# Output of a DFT surrogate for materials that may not exist

We ran ML-r2SCAN+rVV10 on BaSb2O6 (10-11) (P-31m) with an Au (111) (Fm-3m) overlayer and found that its interface dipole Δ is -0.2 eV.
When tetragonal Si35C37 in P-4m2 is calculated with ML-DFT (r2SCAN), the zero-point energy correction is 114 meV/atom.
We ran ML-r2SCAN shifted to the HSE06 gap on K3LaSi2O7 in P63/mcm and found that its n(E ⊥ c) at 589 nm is 1.6.
When rhombohedral Zr2InSe in R3m is calculated with ML-DFT (r2SCAN), the absorptive part of the interband relative permittivity at 3 eV is 13.
When tetragonal MgHfZn2 in P4/mmm is calculated with ML-DFT (r2SCAN), the ρλ along the most favorable axis is 11 ×10⁻¹⁶ Ω m².
When cubic NiGaIn4S8 in F-43m is calculated with ML-DFT (r2SCAN), the θ_D (from mean phonon frequency) is 370 K.
When monoclinic Ce8Ge8Ir7Rh in C2 is calculated with ML-DFT (r2SCAN), the Poisson's ratio is 0.33.
We ran ML-r2SCAN+rVV10 on rhombohedral Au3NbTe3Se in R3m and found that its ρ is 8.3 g cm⁻³.
When the In0.375Al0.4375Ga0.1875As/In0.125Al0.3125Ga0.5625As0.1875Sb0.8125 heterojunction on a (001) InP substrate is calculated with ML-HSE06 + spin-orbit coupling, the estimated band gap E_g of In0.125Al0.3125Ga0.5625As0.1875Sb0.8125 is 0.9 eV.
When triclinic NaAuHfO3 in P-1 is calculated with ML-DFT (r2SCAN), the ρ is 8.7 g cm⁻³.
When monoclinic Ag4FeGe2S7 in C2 is calculated with ML-r2SCAN and PBEsol+U, the frequency of the strongest IR mode is 363 cm^-1.
We ran ML-DFT (r2SCAN) on CuAg2Zn3 in Cmmm and found that its reflectance (λ = 650 nm) is 86 %.
We ran ML-r2SCAN+rVV10 on trigonal MnGaSbS4 in P3m1 and found that its energetic preference for ferromagnetism over the lowest-lying alternative ordering is -51 meV per magnetic atom.
When P3121 AlPO4(0001) on R-3 Y6WO12(10-11) is calculated with ML-r2SCAN+rVV10 with HSE06 band edges, the barrier height for electrons going from Y6WO12 to AlPO4 is 2.1 eV.
When SrLa2In9 in R-3m is calculated with ML-DFT (r2SCAN), the luminous transmittance T_lum for a 10 nm thin film is 20 %.
When trigonal AlSnTaO6 in P321 is calculated with ML-DFT (LDA), the Young's modulus is 294 GPa.
When rhombohedral Sr2Au6Si in R-3m is calculated with ML-DFT (r2SCAN), the mean sound velocity v_m is 1.5 km/s.
When tetragonal Tm2Pt2In in P4/mbm is calculated with ML-DFT (r2SCAN), the square root of the mean-square Fermi velocity is 5.5 ×10⁵ m/s.
We ran ML-r2SCAN+rVV10 and r2SCAN on Ti3Cr2Fe6SiO20 in Cm and found that its highest longitudinal-optic (LO) polar mode frequency is 889 cm^-1.
We ran ML-r2SCAN+rVV10 on triclinic Cs2ZnSb4S8 in P-1 and found that its estimated direct band gap with SOC is 2.1 eV.
When monoclinic Ba3Na2S4 in C2/m is calculated with ML-r2SCAN+rVV10, the largest gap in the vibrational density of states (VDOS) is 3 cm^-1.
When monoclinic Mg3O2S in Cc is calculated with ML-DFT (r2SCAN), the hole polaron effective mass is 5 m_0.
We ran ML-DFT (r2SCAN) on triclinic Pd8Ga2Mn in P1 and found that its Poisson's ratio is 0.38.
When monoclinic Ba3B2S6 in C2/m is calculated with ML-r2SCAN+rVV10, the zero-point energy correction is 48 meV/atom.
We ran ML-HSEsol on tetragonal Mg8HfSn7As16 in I-4 and found that its ρ is 4.6 g cm⁻³.
When orthorhombic Cu3Ni2In7 in Cmmm is calculated with ML-DFT (r2SCAN), the ε_1 at 633 nm is -9.
When F on S's site in LaCuTeS in P21/c (in the growth that favours it most) is calculated with ML-r2SCAN with HSE06 band edges (remark: further charges may be stable), the defect formation energy ΔH_D,q (q = +1, E_F = E_V) is 1.0 eV.
We ran ML-r2SCAN + spin-orbit coupling on rhombohedral Pb3(PO4)2 in R-3m and found that its r2SCAN gap with SOC is 3.5 eV.
When InBi2Sb4Pd2Rh9 in R-3m is calculated with ML-DFT (r2SCAN), the ρ is 11 g cm⁻³.
When orthorhombic La4OV3 in Cmmm is calculated with ML-DFT (r2SCAN), the absorptive part of the interband relative permittivity at 1.5 eV is 28.
We ran ML-DFT (r2SCAN) on orthorhombic SrLa6In5 in Immm and found that its absorptive part of the interband relative permittivity at 1.5 eV is 29.
We ran ML-r2SCAN+rVV10 on the (102) surface of CaHgCl4 in Pbcn and found that its estimated surface band gap is 2.9 eV.